Estimates for ideal, clean interfaces

## film of tetragonal WSi2(001) on cubic PbSe(100)
surrogate r2SCAN+rVV10 results
remark: this method failed a lab check: work of separation
work of interfacial separation: 1.6 J/m²